crystal & symmetry & theory & interband part of Im ε(ω) at a photon energy of 0.75 eV \\
\hline
Au3PtSr2Si4 & P-4m2 & ML-r2SCAN meta-GGA & 36.9 \\
Zr2NiMgAg2In2 & P-4m2 & ML-r2SCAN meta-GGA & 30.4 \\
Po3TePt3Rh9 & Pm-3m & ML-r2SCAN meta-GGA & 50.3 \\
SrPdAu & Pbcm & ML-r2SCAN meta-GGA & 20.1 \\
Zn4In8Ni3P16Ru9 & P-4m2 & ML-r2SCAN meta-GGA & 24.0 \\
Sr7Er3Rh6Se20 & I4/mmm & ML-r2SCAN meta-GGA & 3.03 \\
PtTmP & Pnma & ML-r2SCAN meta-GGA & 13.2 \\
BaNi2Zr2 & C2/c & ML-r2SCAN meta-GGA & 45.3 \\
Ni13Sc12Y4Ca2Sb3 & Pm & ML-r2SCAN meta-GGA & 40.3 \\
LiTbSi3 & I4mm & ML-r2SCAN meta-GGA & 46.5 \\
Ga5Rh6Sc & R32 & ML-r2SCAN meta-GGA & 28.3 \\
MgGa6Rh5 & C2/m & ML-r2SCAN meta-GGA & 34.3 \\